Values estimated by a neural network for possibly hypothetical materials (not calculations):

| formula | symmetry | system | functional | remark | result |
|---|---|---|---|---|---|
| Mg7MnNi8CAs7 | Pm | - | ML-PBEsol | - | shear modulus 51 GPa |
| Sc4MnCu3Pt8 | P4/mmm | - | ML-r²SCAN | - | unscreened plasma frequency 3.96 eV |
| ZrFeGe3 | Pbcm | - | ML-r²SCAN | - | unscreened plasma frequency 2.27 eV |
| rock salt-type magnesium oxide (001)/platinum(111) interface | - | - | ML-r2SCAN+rVV10 | this method failed a lab check | work of separation W_sep 0.99 J m-2 |
| GaFeSO6 | P-31c | (10-12) surface | ML-r²SCAN | - | VBM depth below vacuum 7.26 eV |
| amorphous Te0.69Zn0.21Ti0.1O1.79 | - | - | ML-r²SCAN | a learned potential made the glass | dielectric constant κ (static) 20.1 |
| TaMnCo6 | Fm-3m | - | ML-r²SCAN | - | unscreened plasma frequency 3.81 eV |
| rock salt-type potassium bromide (110)/palladium(111) interface | - | - | ML-r2SCAN+rVV10 | this method failed a lab check | work of separation W_sep 0.66 J m-2 |
| Y4RhTeSe2 | P2/m | - | ML-r2SCAN+rVV10 | - | estimated E_g 0.00 eV |
| germanium(110)/Ca5Ge3 interface | - | - | ML-r2SCAN with HSE06 band edges | this method failed a lab check | electron barrier height 0.65 eV |
| cadmium telluride (001)/Ti3Au interface | - | - | ML-r²SCAN | - | interfacial energy 0.49 J m-2 |
| amorphous silicon scandium oxynitride (Sc/(Si+Sc) = 0.37, N/(N+O) = 0.08) | - | - | an ML model of a learned potential | - | dens. 2.79 g/cm³ |